Learned estimates of DFT results for real and hypothetical materials

When a Mg2Ge(110) [Fm-3m]/BP(110) [F-43m] stack is calculated with ML-r2SCAN+rVV10 with HSE06 band edges, the valence band lineup (film measured from the substrate) is 0.49 eV. When R-3c CaCO3(10-11) on Fm-3m CeO2(110) is calculated with ML-r2SCAN+rVV10 with HSE06 band edges, the valence band lineup (film measured from the substrate) is -0.11 eV. We ran ML-r2SCAN+rVV10 with HSE06 band edges on a RbBr(100) [Fm-3m]/RbPrSe2(10-11) [R-3m] stack (remark: 4f levels left out) and found that its valence band lineup (film measured from the substrate) is -1.67 eV. We ran ML-r2SCAN+rVV10 with HSE06 band edges on Fm-3m PbS(100) on R3m GeTe(11-20) and found that its valence band lineup (film measured from the substrate) is -0.27 eV.